Estimates, from a fitted model

compound | ML-estimated coefficient of linear thermal expansion [10⁻⁶/K]
Pnma BeBi2O4: 13
Cs0.6Na0.4: 59
Eu2CdSi4O12: 5.2
ErLaNi intermetallic: 13
ScCu2Pt intermetallic: 14
CaI2O4: 23
CaLaSbS: 14
gold sodium oxide AuNa5O12 (P21): 33
zinc iron oxide Zn0.98Fe0.02O: 4.4
zinc barium oxide ZnBa3O4: 15
OsAs1.5P0.5: 7.3
cesium titanium nickel oxide Cs0.94Ti0.8Ni0.2O2: 15
AlHf3CN: 7.1
Fe0.75Mn0.25 intermetallic: 12
GeO(SO4): 9
In4Au intermetallic (Ccce): 23